# A fitted model's guesses for possibly hypothetical materials (not simulated directly)

indium antimonide–Ga0.6875In0.3125Sb heterointerface, strained to ZnS0.25Te0.75 (110) by ML-HSE06 + spin-orbit coupling (remark: this method failed a lab check) → conduction band offset E_c(In0.3125Ga0.6875Sb) − E_c(InSb) 0.3 eV
In0.5Al0.1875Ga0.3125As–Hg0.5Zn0.5S0.5Se0.5 heterointerface, strained to Zn0.5Cd0.5Se (001) by ML-HSE06 + spin-orbit coupling (remark: this method failed a lab check) → conduction band offset E_c(Hg0.5Zn0.5S0.5Se0.5) − E_c(In0.5Al0.1875Ga0.3125As) -0.4 eV
GaP0.0625As0.9375–Ga0.6875In0.3125P heterointerface, strained to In0.0625Al0.9375P (001) by ML-HSE06 + spin-orbit coupling (remark: this method failed a lab check) → conduction band offset E_c(In0.3125Ga0.6875P) − E_c(GaAs0.9375P0.0625) 0.1 eV
Si0.0625Ge0.9375/Si0.125Ge0.84375Sn0.03125 on GaAs(110) by ML-HSE06 + spin-orbit coupling (remark: this method failed a lab check) → conduction band offset E_c(Si0.125Ge0.84375Sn0.03125) − E_c(Si0.0625Ge0.9375) 0.0 eV
GaAs/InAs0.125P0.875 on GaP(110) by ML-HSE06 + spin-orbit coupling (remark: this method failed a lab check) → conduction band offset E_c(InAs0.125P0.875) − E_c(GaAs) -0.5 eV
In0.1875Al0.8125Sb/GaP0.25Sb0.75 on InAs0.375Sb0.625(110) by ML-HSE06 + spin-orbit coupling (remark: this method failed a lab check) → conduction band offset E_c(GaP0.25Sb0.75) − E_c(In0.1875Al0.8125Sb) -1.2 eV
Ga0.1875In0.8125As–Ga0.3125Al0.6875As heterointerface, strained to GaAs (001) by ML-HSE06 + spin-orbit coupling (remark: this method failed a lab check) → conduction band offset E_c(Al0.6875Ga0.3125As) − E_c(In0.8125Ga0.1875As) 0.9 eV
GaAs0.125P0.625Sb0.25–Al0.5In0.5P heterointerface, strained to GaAs (001) by ML-HSE06 + spin-orbit coupling (remark: this method failed a lab check) → conduction band offset E_c(In0.5Al0.5P) − E_c(GaAs0.125P0.625Sb0.25) -0.2 eV
InAs0.375P0.625/AlAs on Ge(110) by ML-HSE06 + spin-orbit coupling (remark: this method failed a lab check) → conduction band offset E_c(AlAs) − E_c(InAs0.375P0.625) 0.4 eV
ZnS0.5625Te0.4375/MgS0.375Se0.625 on Ge(001) by ML-HSE06 + spin-orbit coupling (remark: this method failed a lab check) → conduction band offset E_c(MgS0.375Se0.625) − E_c(ZnS0.5625Te0.4375) 0.1 eV
In0.75Ga0.25P/GaAs on GaAs(001) by ML-HSE06 + spin-orbit coupling (remark: this method failed a lab check) → conduction band offset E_c(GaAs) − E_c(In0.75Ga0.25P) 0.1 eV
GaP/CdS0.5Se0.5 on MgS0.3125Te0.6875(001) by ML-HSE06 + spin-orbit coupling (remark: this method failed a lab check) → conduction band offset E_c(CdS0.5Se0.5) − E_c(GaP) 0.0 eV
Cd0.1875Mg0.8125Te/Hg0.375Cd0.625Te on CdTe(110) by ML-HSE06 + spin-orbit coupling (remark: this method failed a lab check) → conduction band offset E_c(Hg0.375Cd0.625Te) − E_c(Cd0.1875Mg0.8125Te) -1.2 eV
ZnSe0.1875Te0.8125/Al0.3125Ga0.6875As0.375Sb0.625 on GaSb(001) by ML-HSE06 + spin-orbit coupling (remark: this method failed a lab check) → conduction band offset E_c(Al0.3125Ga0.6875As0.375Sb0.625) − E_c(ZnSe0.1875Te0.8125) -0.4 eV
Ge0.15625Si0.84375–germanium heterointerface, strained to ZnS0.5Se0.5 (001) by ML-HSE06 + spin-orbit coupling (remark: this method failed a lab check) → conduction band offset E_c(Ge) − E_c(Si0.84375Ge0.15625) 0.5 eV
ZnS0.1875Se0.8125/In0.25Ga0.75As0.6875P0.3125 on Ge(110) by ML-HSE06 + spin-orbit coupling (remark: this method failed a lab check) → conduction band offset E_c(In0.25Ga0.75As0.6875P0.3125) − E_c(ZnS0.1875Se0.8125) -0.1 eV
Mg0.0625Zn0.9375Se–gallium arsenide heterointerface, strained to GaAs (110) by ML-HSE06 + spin-orbit coupling (remark: this method failed a lab check) → conduction band offset E_c(GaAs) − E_c(Zn0.9375Mg0.0625Se) -0.1 eV
Cd0.3125Zn0.6875Se–Al0.625Ga0.375As0.5P0.5 heterointerface, strained to Zn0.75Cd0.25Se (001) by ML-HSE06 + spin-orbit coupling (remark: this method failed a lab check) → conduction band offset E_c(Al0.625Ga0.375As0.5P0.5) − E_c(Zn0.6875Cd0.3125Se) 0.3 eV
In0.4375Ga0.5625As0.625P0.375–germanium heterointerface, strained to InP (001) by ML-HSE06 + spin-orbit coupling (remark: this method failed a lab check) → conduction band offset E_c(Ge) − E_c(In0.4375Ga0.5625As0.625P0.375) -0.1 eV
Zn0.4375Cd0.5625Se/In0.375Al0.625As0.4375Sb0.5625 on AlAs0.25Sb0.75(001) by ML-HSE06 + spin-orbit coupling (remark: this method failed a lab check) → conduction band offset E_c(In0.375Al0.625As0.4375Sb0.5625) − E_c(Zn0.4375Cd0.5625Se) 0.7 eV
cadmium sulfide–germanium heterointerface, strained to GaAs (001) by ML-HSE06 + spin-orbit coupling (remark: this method failed a lab check) → conduction band offset E_c(Ge) − E_c(CdS) 0.5 eV
Al0.5Ga0.5As0.4375P0.5625–In0.4375Al0.5625As0.375P0.625 heterointerface, strained to ZnSe (001) by ML-HSE06 + spin-orbit coupling (remark: this method failed a lab check) → conduction band offset E_c(In0.4375Al0.5625As0.375P0.625) − E_c(Al0.5Ga0.5As0.4375P0.5625) 0.1 eV
MgS/GaP on CdSe(001) by ML-HSE06 + spin-orbit coupling (remark: this method failed a lab check) → conduction band offset E_c(GaP) − E_c(MgS) -0.9 eV
Al0.3125Ga0.6875As0.25Sb0.75–gallium antimonide heterointerface, strained to InP0.625Sb0.375 (001) by ML-HSE06 + spin-orbit coupling (remark: this method failed a lab check) → conduction band offset E_c(GaSb) − E_c(Al0.3125Ga0.6875As0.25Sb0.75) 0.0 eV
In0.3125Ga0.6875As/AlAs0.6875Sb0.3125 on GaAs(001) by ML-HSE06 + spin-orbit coupling (remark: this method failed a lab check) → conduction band offset E_c(AlAs0.6875Sb0.3125) − E_c(In0.3125Ga0.6875As) 0.3 eV
In0.375Al0.625As0.3125Sb0.6875–In0.75Al0.0625Ga0.1875As0.875Sb0.125 heterointerface, strained to GaSb (001) by ML-HSE06 + spin-orbit coupling (remark: this method failed a lab check) → conduction band offset E_c(In0.75Al0.0625Ga0.1875As0.875Sb0.125) − E_c(In0.375Al0.625As0.3125Sb0.6875) -1.1 eV
cadmium selenide–Hg0.5Cd0.5Se0.1875Te0.8125 heterointerface, strained to CdTe (001) by ML-HSE06 + spin-orbit coupling (remark: this method failed a lab check) → conduction band offset E_c(Hg0.5Cd0.5Se0.1875Te0.8125) − E_c(CdSe) -0.2 eV
In0.8125Ga0.1875As0.9375Sb0.0625/Al0.3125Ga0.6875As on GaAs(001) by ML-HSE06 + spin-orbit coupling (remark: this method failed a lab check) → conduction band offset E_c(Al0.3125Ga0.6875As) − E_c(In0.8125Ga0.1875As0.9375Sb0.0625) 0.8 eV
Hg0.6875Mg0.3125Te/Hg0.0625Cd0.9375Te on CdTe(001) by ML-HSE06 + spin-orbit coupling (remark: this method failed a lab check) → conduction band offset E_c(Hg0.0625Cd0.9375Te) − E_c(Hg0.6875Mg0.3125Te) 0.5 eV
Al0.75Ga0.25As0.5625Sb0.4375/Hg0.5Zn0.5Se on GaAs(001) by ML-HSE06 + spin-orbit coupling (remark: this method failed a lab check) → conduction band offset E_c(Hg0.5Zn0.5Se) − E_c(Al0.75Ga0.25As0.5625Sb0.4375) -1.0 eV
indium phosphide–Al0.0625Ga0.9375As0.875Sb0.125 heterointerface, strained to GaAs0.375P0.625 (001) by ML-HSE06 + spin-orbit coupling (remark: this method failed a lab check) → conduction band offset E_c(Al0.0625Ga0.9375As0.875Sb0.125) − E_c(InP) 0.3 eV
Ga0.5In0.5As–Cd0.4375Mg0.5625S0.4375Se0.5625 heterointerface, strained to In0.375Al0.625As (001) by ML-HSE06 + spin-orbit coupling (remark: this method failed a lab check) → conduction band offset E_c(Cd0.4375Mg0.5625S0.4375Se0.5625) − E_c(In0.5Ga0.5As) 0.5 eV